Surrogate-model predictions

| compound | functional | remark | work of interfacial separation [J/m^2] |
|---|---|---|---|
| TiSi2(010) [Cmcm]/cubic La(110) | ML-r2SCAN+rVV10 | - | 3.08 |
| I4/m Ta4N5(100) on P63/mmc BaAgP(10-10) | ML-r2SCAN+rVV10 | this method failed a lab check: work of separation | 1.02 |
| P-6m2 WN(10-10) on C2/m Nb6C5(11-1) | ML-r2SCAN+rVV10 | - | 2.66 |
| cubic Co2MnGa(100)/tetragonal Pt3Ge(101) | ML-r2SCAN+rVV10 | - | 4.16 |